Values estimated by a neural network for possibly hypothetical materials (not first-principles results).

compound	functional	remark	static dielectric constant
amorphous P-doped In$_{2}$O$_{3}$ (15 cation % P)	ML-r2SCAN	a learned potential made the glass	15